Read every value below as a machine-learned estimate of what the stated method would give, not as a calculation or measurement. Some random noise has been added.

The short answer is that the ML-r2SCAN relaxed work of separation (impurity left on the energetically preferred surface) for CuPd(110) in contact with SiO2(111) (α-cristobalite structure) across an interface containing 5.7e14 nitrogen atoms per square centimetre (remark: not checked against measurements) is 0.1 J m-2.
This section concerns the iron interstitial where a-Ta0.6Si0.4O2.3 meets Si(001) (remark: an idealized interface; a learned potential made the glass), whose segregation energy (best interface site versus semiconductor bulk, negative values favour pile-up) in ML-r2SCAN is -0.4 eV.
The ML-HSE06 value of the complex binding energy (positive means attraction) for neutral defects for interstitial Li next to Zn on a lattice site in diamond cubic Si is 1.7 eV.
System: PtCoO2(11-20) (delafossite structure) coated with Fe(110), with an amount of nitrogen equivalent to 0.19 ML at the boundary (remark: this method has passed no lab check, and failed one on pairs that react); functional: ML-r2SCAN+rVV10; relaxed work of adhesion: about 3.48 J m-2.
The ML-r2SCAN functional places the interface segregation energy for a single silicon atom replacing Ge at the interface of FeGe (FeSi type) on Ge(001) (remark: an idealized interface) at -0.6 eV.
The complex binding energy (neutral pair from neutral constituents, energy cost of separating the pair) obtained with ML-HSE06 for substitutional phosphorus on the oxygen site adjacent to substitutional arsenic on the oxygen site (P_O–As_O) in alpha-quartz SiO2 (P3_221, #154) is 1.3 eV.
